Machine-learning estimates, not calculations

theta-Al2O3 in C2/m, Cu on Al's site next to Zr on Al's site
functional: ML-HSE06
binding energy of the complex for Cu_Al′ + Zr_Al^{•} -> (Cu_Al-Zr_Al)^{×} (energy cost of separating the pair): 0.73 eV

zinc-blende InP in F-43m, As on In's site next to interstitial vanadium (V, which isn't a vacancy)
functional: ML-HSE06
binding energy of the complex for As_In^{×} + vanadium_i^{×} -> (As_In-vanadium_i)^{×} (energy cost of separating the pair): 1.09 eV